Values estimated by a neural network for materials that may not exist.

| Crystal | Space group | Functional | 12 component of the elastic stiffness tensor in Voigt notation [GPa] |
|---|---|---|---|
| AgGaCr4S8 | F-43m | ML-r²SCAN and PBEsol+U | 70 |
| La2RhGa3 | Cm | ML-r²SCAN | 60 |
| SrRa2V2O8 | R-3 | ML-r²SCAN+U | 48 |
| Ba4NbZn8Ga3CuAg3 | P-4m2 | ML-r²SCAN | 26 |
| Ca4BiSbO | I4mm | ML-r²SCAN+rVV10 | 30 |
| Y4RhCu2Zn | R-3m | ML-r²SCAN | 60 |
| Mn2SnO4 | P4322 | ML-r²SCAN+U | 94 |
| Co7Cu7Bi6 | R3m | ML-r²SCAN | 70 |
| TiNbIr2 | P4/mmm | ML-r²SCAN | 149 |
| Ba2ZrAg | P21/m | ML-r²SCAN | 16 |
| La4Ag2Te | C2/m | ML-r²SCAN | 35 |
| Mg37Cu2Si8Pd28 | Cm | ML-r²SCAN | 69 |
| Ho6PtBi2 | P-62m | ML-r²SCAN+rVV10 | 51 |
| La2Sn3Al | Cm | ML-r²SCAN | 41 |
| Rh3Al5 | P-1 | ML-r²SCAN | 116 |
| CaScBi2 | I4/mmm | ML-r²SCAN+rVV10 | 40 |